Compound  Space group  Case  Theory  Remark  Result
monolayer MoS2 on Cu(111)  -  -  ML-r2SCAN+rVV10  -  energy per unit area to separate the interface into unrelaxed slabs 1.00 J/m²
Sm0.6Nb0.4O1.9/InP stack  -  -  ML-r2SCAN with hybrid band edges  a learned potential made the glass; this method failed a lab check; 4f levels left out  conduction band offset (barrier for electrons) 1.98 eV
Ga2IrO6  P42/mnm, No. 136  -  ML-r²SCAN  -  compression modulus 229 GPa
(111) Br2Cl6Li6Mg surface  Fm-3m, No. 225  -  ML-r2SCAN+rVV10  -  surface formation energy 0.35 J/m²
AlTe  C2/m  -  ML-r2SCAN and r2SCAN+rVV10  -  static εr 9.0
Ga6GeRb  P-3m1, No. 164  -  ML-r2SCAN+rVV10  -  shear modulus 29.3 GPa
1L-Bi2Te3 in contact with TaSe2  -  -  ML-r2SCAN+rVV10 with HSE06 band edges  this method failed a lab check  Ec − EF at the interface 0.32 eV
cobalt(II) tantalate  Immm, No. 71  -  ML-r²SCAN  -  hole effective mass mp* 4.4 m_0
amorphous Ge0.14Se0.86  -  -  an ML model of a learned potential  -  mass density (ρ) 4.00 g/cc
magnesium dibromide  P-3m1, No. 164  temperature: 300  ML-r2SCAN+rVV10  -  isotropic average of the lattice thermal conductivity tensor at 300 K without isotopic disorder (phonon Boltzmann equation, r2SCAN meta-GGA) 4.8 W m-1 K-1
(100) Au3LuN20O56 surface  P-1, No. 2  -  ML-r2SCAN+rVV10  -  surface formation energy 0.22 J/m²
Ca3Ni2O11RuSi2  P31m, No. 157  -  ML-r²SCAN  -  isotropic average of the lattice thermal conductivity tensor at 300 K without isotopic disorder (phonon Boltzmann equation, r2SCAN meta-GGA) 2.93 W m-1 K-1
(111) strontium sulphate surface  Cmcm, No. 63  -  ML-r²SCAN  -  surface formation energy 0.44 J/m²
(110) GaIn2P3 surface  Cmc21, No. 36  -  ML-r²SCAN  -  surface formation energy 0.69 J/m²
(001) Ca4Mg5S10 surface  Pc, No. 7  -  ML-r²SCAN  -  surface formation energy 0.64 J/m²
(010) As3In5Se3 surface  Cm, No. 8  -  ML-r2SCAN+rVV10  -  ionization energy 5.55 eV
(001) CaMg5Sn6 surface  Immm, No. 71  -  ML-r²SCAN  -  work function 3.87 eV
monolayer phosphorene on Sb(0001)  -  -  ML-r2SCAN+rVV10  -  energy per unit area to separate the interface into unrelaxed slabs 0.31 J/m²
(103) Ga3GeMgP5 surface  I-42d, No. 122  -  ML-r2SCAN+rVV10  -  surface formation energy 1.10 J/m²
Al7Ca12O24Sc  C2, No. 5  -  ML-r2SCAN+U  -  hole effective mass mp* 7.8 m_0
FeRuNb2  P4/mmm  (101) surface  ML-r²SCAN  -  work function 3.95 eV
(10-11) Hf12N18Ra5 surface  P-31m, No. 162  -  ML-r²SCAN  -  surface formation energy 1.01 J/m²
YH2(110) (Fm-3m) on Bi2MgO6(101) (P42/mnm)  -  -  ML-r2SCAN+rVV10 with HSE06 band edges  this method failed a lab check  Ec − EF at the interface -0.93 eV
RhOs2Si2  I4/mmm  -  ML-r²SCAN  -  intrinsic resistivity at 300 K 8.1 μΩ cm
Y5Ge6  Cmmm  (021) surface  ML-r²SCAN  -  work function 3.44 eV
Ti0.7Al0.3O1.85/GaN stack  -  -  ML-r2SCAN with hybrid band edges  a learned potential made the glass; this method failed a lab check  conduction band offset (barrier for electrons) 0.94 eV
Sr2Mg2B2TeO10  Cmce  -  ML-HSE06  -  clamped-ion dielectric permittivity ε(∞) 3.00
amorphous Si53P35Fe12 oxide  -  -  ML-r²SCAN  a learned potential made the glass  static relative permittivity εr 4.82
VSi3 on amorphous HfO2  -  -  ML-r²SCAN  a learned potential made the glass; this method failed a lab check  effective gate work function φm,eff 3.87 eV
silicon(IV) sulfide  P-3m1, No. 164  P_Si  an ML model of the study of a defect (r2SCAN+rVV10, against HSE06's band edges)  further charges may be stable  E_f(defect) at EF = (EV + EC)/2 for the most favorable chemical potentials 0.62 eV
amorphous Si0.08Sb0.2Te0.72  -  -  ML-r²SCAN  a learned potential made the glass  static relative permittivity εr 32.6
amorphous Y0.38Nb0.32Si0.17B0.13O1.905  -  -  ML-r2SCAN with HSE06's shift  a learned potential made the glass; this method failed a lab check  estimated Tauc gap 4.59 eV